| Crystal | Space group | Functional | Remark | Highest optical phonon frequency at Γ [cm⁻¹] |
|---|---|---|---|---|
| As$_{2}$BeGe | #122 | ML-r²SCANh | without LO-TO splitting | 550 |